Estimated by a model fitted to DFT

The Nb_{Hf}-Te_{O} associate in baddeleyite-type hafnium oxide was studied in surrogate HSE06, where its binding energy ((Nb_{Hf}-Te_{O})• formed from Nb_{Hf}• + Te_{O}×, positive = bound) equals 0.55 eV.
The Cu_{Ga}-Kᵢ associate in β-gallium oxide was studied in estimated HSE06, where its binding energy ((Cu_{Ga}-Kᵢ)′ formed from Cu_{Ga}′′ + Kᵢ•, positive = bound) equals 1.4 eV.
The Se_{C}-Mnᵢ associate in cubic diamond (carbon) was studied in ML-predicted HSE06, where its binding energy (neutral pair from neutral constituents, positive = bound) equals 2 eV.
The Al_{Ga}-Be_{Ga} associate in zinc blende gallium arsenide [F4̄3m, no. 216] was studied in ML-HSE06, where its binding energy (n-type limit, EF = Ec, positive = bound) equals -0.02 eV.
The F_{Si}-Sb_{Si} associate in zinc blende SiGe (atomically ordered alloy) was studied in ML-predicted HSE06, where its binding energy ((F_{Si}-Sb_{Si})•• formed from F_{Si}• + Sb_{Si}•, positive = bound) equals 0.35 eV.
Within surrogate HSE06, the In_{Si}-Siᵢ associate in beta-silicon nitride is found to have a binding energy ((In_{Si}-Siᵢ)• formed from In_{Si}′ + Siᵢ••, positive = bound) of 1.56 eV.
Ag on Ga's site next to Sn on Ga's site in wurtzite GaN [P63mc] was studied in ML-HSE06, where its binding energy ((Ag_{Ga}-Sn_{Ga})′ formed from Ag_{Ga}′′ + Sn_{Ga}•, positive = bound) equals 0.89 eV.
The Ga_{B}-Kᵢ associate in cubic boron nitride was studied in ML-predicted HSE06, where its binding energy (EF = Ev + Eg/2, positive = bound) equals 0.16 eV.
Within estimated HSE06, the Zn_{C}-Fᵢ associate in 4H-silicon carbide is found to have a binding energy ((Zn_{C}-Fᵢ)•• formed from Zn_{C}• + Fᵢ•, positive = bound) of 1.52 eV.
Within ML-estimated HSE06, the Sc_{Al}-Zn_{Al} associate in alpha-alumina [R3̄c, no. 167] is found to have a binding energy ((Sc_{Al}-Zn_{Al})′ formed from Sc_{Al}× + Zn_{Al}′, positive = bound) of 0.11 eV.
C on O's site next to Na on Zn's site in wurtzite ZnO [P63mc] was studied in ML-predicted HSE06, where its binding energy (n-type limit, EF = Ec, positive = bound) equals -0.74 eV.
Within ML-HSE06, the Be_{Hf}-Naᵢ associate in hafnon (hafnium silicate) is found to have a binding energy ((Be_{Hf}-Naᵢ)• formed from Be_{Hf}× + Naᵢ•, positive = bound) of 1.37 eV.
Within ML-HSE06, the Cu_{Zr}-Fe_{Hf} associate in HZO [Pc, no. 7] (atomically ordered alloy) is found to have a binding energy ((Cu_{Zr}-Fe_{Hf})′′ formed from Cu_{Zr}′ + Fe_{Hf}′, positive = bound) of 0.33 eV.
The F_{O}-Se_{O} associate in m-zirconia was studied in ML-HSE06, where its binding energy (neutral pair from neutral constituents, positive = bound) equals 0.36 eV.
As on Si's site next to Sc on Si's site in α-quartz SiO2 [P3221] was studied in estimated HSE06, where its binding energy (neutral pair from neutral constituents, positive = bound) equals 4.47 eV.
The Cu interstitial next to the vanadium interstitial in bixbyite indium oxide [Ia3̄, no. 206] was studied in estimated HSE06, where its binding energy (Fermi level at the host's own trapped hole's level, positive = bound) equals -1.69 eV.